Compound & Space group & Case & Functional & Remark & Result \\
\hline
a-Si$_{0.44}$B$_{0.36}$Al$_{0.2}$O$_{x}$ & - & - & ML-r2SCAN+rVV10 & a learned potential made the glass & mass density 2.2 g/cm^3 \\
Pt$_{3}$Mo$_{3}$Fe & P4/mmm & - & ML-r²SCAN & - & G 127 GPa \\
ScMg$_{2}$SbO$_{6}$ & P2$_{1}$/c & temperature: 300 & ML-r²SCAN & - & average LTC at 300 K excluding isotope scattering, from r2SCAN Boltzmann transport calculations 5 W/(m·K) \\
cubic AlSb(100) covered by cubic YB$_{6}$(111), coincidence cell 3 & - & - & ML-r2SCAN+rVV10 with HSE06 band edges & this method failed a lab check & n-type barrier height 1.1 eV \\
Cr$_{5}$CsS$_{8}$ (101) & C2/m & from the bulk band edges & ML-r²SCAN & - & valence band maximum below the vacuum level 4.8 eV \\
ZrLi$_{2}$Te$_{3}$ & C2/m & aluminum replacing zirconium (AlZr) & ML-r2SCAN+rVV10 with HSE06 band edges & further charges may be stable & transition level ε(0/-) measured from the VBM 0.0 eV \\
Cu$_{2}$Zn$_{6}$Nb$_{3}$ZrBr$_{24}$ & C2/c & - & ML-r2SCAN+rVV10 & - & conduction-band effective mass 10 m_0 \\
Hf2Fe8IrPd10Au5 & I4mm & - & ML-r²SCAN & - & G 54 GPa \\
MgYCo2Ga8 & Pmc21 & - & ML-r²SCAN & - & bulk modulus K 97 GPa \\
ordered Sr$_{0.5}$Ca$_{0.5}$UO$_{4}$ & C2 & - & ML-r²SCAN & - & G 56 GPa \\
Sc6PtP2S3 & C2/m & - & ML-r²SCAN & - & estimated band-gap energy 0.0 eV \\
InZn$_{2}$AgSe$_{4}$ & I$\bar{4}$2m & - & ML-r²SCAN & - & conduction-band effective mass 0.10 m_0 \\